# Properties predicted by machine learning for real and hypothetical materials

hexagonal Hf₅Al₃N(10-10) deposited on tetragonal V₃B₂(201); ML-r²SCAN+rVV10; contact potential 0.1 eV
hexagonal TaSi₂(10-10) deposited on hexagonal Co(0001); ML-r²SCAN+rVV10; contact potential -1.0 eV
Fd-3m ZrW2(111) on P63/mmc Zr(0001); ML-r²SCAN+rVV10; contact potential 0.7 eV
rutile-type IrO₂(101) deposited on hexagonal Cr₂AlC(0001); ML-r²SCAN+rVV10; contact potential 0.6 eV
P-6m2 MoC(11-20) on I4/mmm Mn2Au(001); ML-r²SCAN+rVV10; contact potential 0.4 eV
Fm-3m ScSe(100) on P-6m2 WC(10-11), fit 4; ML-r²SCAN+rVV10; contact potential -1.2 eV
tetragonal Cr₅B₃(001) deposited on rhombohedral Sb(0001); ML-r²SCAN+rVV10; contact potential 0.4 eV
full-Heusler Co₂FeGa(110) deposited on β-Mn-type Mo₃Al₂C(110); ML-r²SCAN+rVV10; contact potential 0.6 eV
orthorhombic PtSi(101) deposited on hexagonal NbB₂(0001); ML-r²SCAN+rVV10; contact potential 0.5 eV
cubic TaC(100) deposited on Cu3Au-type VIr₃(100), lattice match 4; ML-r²SCAN+rVV10; contact potential -1.6 eV
P6/mmm MgB2(10-11) on Pm-3m Ba3SnO(100), fit 2; ML-r²SCAN+rVV10; contact potential 0.7 eV
tetragonal TaAs(101) deposited on cubic Ir(111); ML-r²SCAN+rVV10; contact potential -1.0 eV